## amorphous Si97H3 oxynitride with 50% N
ML-r2SCAN results
remark: a learned potential made the glass
static relative permittivity ε$_r$: 6.1

## amorphous Zr85Si15 oxide
ML-r2SCAN results
remark: a learned potential made the glass
static relative permittivity ε$_r$: 20

## a-Nb-Ti-Ge-Si-O (cation ratio Nb:Ti:Ge:Si = 52:21:16:11)
ML-r2SCAN results
remark: a learned potential made the glass
static relative permittivity ε$_r$: 17

## a-Zr-Hf-La-O (cation ratio Zr:Hf:La = 53:24:23)
ML-r2SCAN results
remark: a learned potential made the glass
static relative permittivity ε$_r$: 23

## amorphous Hf46Ta39Si15 oxide
ML-r2SCAN results
remark: a learned potential made the glass
static relative permittivity ε$_r$: 15

## a-La-Sr-O (cation ratio La:Sr = 63:37)
ML-r2SCAN results
remark: a learned potential made the glass
static relative permittivity ε$_r$: 21

## amorphous Ta82Al9Ba6B3 oxynitride with 80% N
ML-r2SCAN results
remark: a learned potential made the glass
static relative permittivity ε$_r$: 24

## amorphous Y45Hf36Ti19 oxide
ML-r2SCAN results
remark: a learned potential made the glass
static relative permittivity ε$_r$: 21

## amorphous As34Sb27Mg14Se25
ML-r2SCAN results
remark: a learned potential made the glass
static relative permittivity ε$_r$: 23

## amorphous Si52Ba48 oxide
ML-r2SCAN results
remark: a learned potential made the glass
static relative permittivity ε$_r$: 10

## a-Si-P-B-O (cation ratio Si:P:B = 74:16:10)
ML-r2SCAN results
remark: a learned potential made the glass
static relative permittivity ε$_r$: 3.9

## a-B-Si-Na-O (cation ratio B:Si:Na = 58:22:20)
ML-r2SCAN results
remark: a learned potential made the glass
static relative permittivity ε$_r$: 4.7

## a-In-Sn-Zr-Al-O (cation ratio In:Sn:Zr:Al = 30:28:22:20)
ML-r2SCAN results
remark: a learned potential made the glass
static relative permittivity ε$_r$: 16

## a-Ta$_{18.6}$Lu$_{17.2}$O$_{48.2}$N$_{16.1}$
ML-r2SCAN results
remark: a learned potential made the glass
static relative permittivity ε$_r$: 20

## a-Te-Si-Ga-Ge (19 at.% Si, 18 at.% Ga and 10 at.% Ge, balance Te)
ML-r2SCAN results
remark: a learned potential made the glass
static relative permittivity ε$_r$: 14

## a-La-Zr-Ti-O (cation ratio La:Zr:Ti = 67:20:13)
ML-r2SCAN results
remark: a learned potential made the glass
static relative permittivity ε$_r$: 25